2L-Nb2PdSe6
functional: ML-r2SCAN+rVV10
remark: this method failed a lab check
work of separation W_sep: 0.35 J/m²

Ba4SrH3Cl4F5 [C2/c]
functional: ML-HSE
estimated band gap: 6.2 eV

GeTe2 (germanium ditelluride) [P-3m1], (0001) face
functional: ML-vdW-DF-cx
workfunction: 5.1 eV

Nd3GaO6 [Cmc21], V on Ga's site
functional: ML-HSE
remark: further charges may be stable; 4f levels left out
acceptor level (0/-) above Ev: 4.4 eV

Mn2FeNi2C2 [Pnnm], (120) face
functional: ML-r2SCAN+rVV10
workfunction: 4.5 eV

Ca2SiO4 [I4/mmm]
functional: ML-PBE0
estimated band gap: 6.9 eV

Pd2B(101)/AlN(11-20)
functional: ML-r2SCAN+rVV10 with HSE06 band edges
remark: this method failed a lab check
n-type SBH: 3.2 eV

IrCa/a-HfO2 stack
functional: ML-r²SCAN
remark: a learned potential made the glass; this method failed a lab check
effective workfunction Φ_eff: 3.4 eV